Machine-learning estimates, not calculations

We ran ML-predicted HSE06 on the Te_O substitutional defect in the first coordination shell of the O monovacancy in HfO2 (Pca21) (remark: shallow levels aren't counted) and found that its -2/-4 thermodynamic level (from VBM) is 5.71 eV.

When a nearest-neighbor pair of an O interstitial and substitutional Ag on the Ga sublattice in beta-Ga2O3 (C2/m) is calculated with estimated HSE06, the binding energy of the pair in charge state +2 is 0.69 eV.

When the first-neighbour pair formed by substitutional P on the Si site and Pd substituting for Si in silicon is calculated with estimated HSE06, the binding energy (positive if they attract) (P_Si(+1) + Pd_Si(-1) → P_Si–Pd_Si(0)) is 0.85 eV.

When the Au_Si-C_Si pair in zinc-blende SiGe (F-43m) (an ordered alloy) is calculated with ML-HSE06, the pair binding energy for a Fermi level at the conduction band's bottom is 0.18 eV.